formula; method; remark; n-type barrier height [eV]
diamond(111)/Zr2Si interface; ML-r2SCAN with HSE06 band edges; this method failed a lab check; 4.1
Pt3Si on ZnTe(110); ML-r2SCAN with HSE06 band edges; this method failed a lab check; 1.2
Ga2AsSb(001)/ZrNi2Si2 interface; ML-r2SCAN with HSE06 band edges; this method failed a lab check; 0.2
Ge(111)/Zr3Cu4Si2 interface; ML-r2SCAN with HSE06 band edges; this method failed a lab check; 0.5